These calculated values have been blurred a little, so none is exact

Compound & Symmetry & System & Theory & Remark & Result \\
\hline
Hf0.5Zr0.5O2 in hafnia's polar orthorhombic form, with Hf and Zr in alternate (001) planes & - & C on O's site next to La on Zr's site & approximate HSE06 & - & position of the 0/-1 level above the VBM 3.38 eV \\
rock-salt MgO & - & Al-on-Mg substitution with the O vacancy as its nearest neighbour & approximate HSE06 & at or just beyond a band edge in HSE06 & +1/0 thermodynamic level (from VBM) 6.58 eV \\
orthorhombic Si2N2O & - & vacancy of N next to a vacancy of Si & approximate HSE06 & v_N–v_Si(-1) can rearrange into a lower defect; v_N–v_Si(-2) can rearrange into a lower defect; v_N–v_Si can rearrange into a lower defect & transition level above valence band (-1/-2) 3.12 eV \\
monoclinic HfO2 & P21/c & complex of substitutional F on the O sublattice and N in place of one O atom & approximate HSE06 & - & +5/+3 level, VBM-referenced 0.98 eV \\
silicon & - & single Na interstitial in the first coordination shell of Au occupying one Si site & approximate HSE06 & at or just beyond a band edge in HSE06 & ε(+2/+1) − E_V 0.48 eV \\
4H-SiC & - & B_C-H_i complex & approximate HSE06 & at or just beyond a band edge in HSE06 & E(+1/0) − E_VBM -0.2 eV \\
rhombohedral LaAlO3 & - & Ca on La's site next to N on O's site & approximate HSE06 & the host may rearrange around Ca_La–N_O(+1) & ε(+2/+1) referenced to the valence band edge 1.51 eV \\
wurtzite GaN & - & C-on-Ga substitution paired with Ca occupying one Ga site at nearest-neighbour distance & approximate HSE06 & - & transition level above valence band (+1/0) 1.23 eV \\
2H-WSe2 & P63/mmc & complex of Ta in place of one W atom and a W vacancy & approximate HSE06 & Ta_W–v_W(-3) may not be converged & ε(-2/-3) above the valence band maximum 1.38 eV \\